These calculated values have been blurred a little, so none is exact.

Next is the N_O-Li_Zn associate in indium gallium zinc oxide (P2/m, ordered alloy) (remark: the host may rearrange around Li_Zn–N_O(+6); Li_Zn–N_O(+6) may not be converged; Li_Zn–N_O(+4) has rearranged away from the named sites; Li_Zn–N_O(+4) may not be converged), where approximate r²SCAN puts the trap level E_t − E_v (6+/4+) at about -0.63 eV.
This section concerns the N_i defect in aluminium nitride, whose trap level E_t − E_v (+/0) in approximate PBE0 is about 2.3 eV.
Our approximate HSE06 estimate of the trap level E_t − E_v (+/0) for the Mg_Zr defect in monoclinic zirconium oxide (P2_1/c) (remark: the host may rearrange around Mg_Zr(+1)) is 0.98 eV.
We report the approximate PBE0 trap level E_t − E_v (2+/0) for the Y_La-N_O associate in hexagonal lanthanum(III) oxide (P-3m1) (remark: the host may rearrange around N_O–Y_La(+2)) as about 2.2 eV.
Approximate HSE06 predicts the trap level E_t − E_v (2−/3−) for B on Ge's site next to a vacancy of Si in zinc-blende SiGe (F-43m, an ordered alloy) (remark: at or just beyond a band edge in HSE06) to be 0.9 eV.
Next is the C_O-C_O associate in monoclinic hafnium dioxide (P2_1/c) (remark: a level of C_O–C_O may be missing), where approximate r²SCAN puts the trap level E_t − E_v (0/−) at 3.43 eV.
Approximate HSE06 puts the trap level E_t − E_v (−/2−) for the V_N-V_B associate in c-boron nitride at about 2.50 eV.
Based on approximate r²SCAN, the trap level E_t − E_v (+/0) for the Zn_Al-Hf_Al associate in aluminium nitride is estimated at about -0.32 eV.
Method: approximate PBE0; property: trap level E_t − E_v (+/−); structure: the H_i defect in zircon (ZrSiO4); value: about 5.46 eV.
Next is B on Be's site next to F on O's site in wurtzite BeO (P63mc) (remark: B_Be–F_O can rearrange into a lower defect), where approximate HSE06 puts the trap level E_t − E_v (−/2−) at about 7.67 eV.
We report the approximate HSE06 trap level E_t − E_v (−/3−) for the Y_Al-C_Al associate in alpha-aluminium oxide (remark: C_Al–Y_Al(-3) can rearrange into a lower defect; C_Al–Y_Al(-3) is lower with its parts further apart; C_Al–Y_Al(-3) has rearranged away from the named sites) as 5.84 eV.
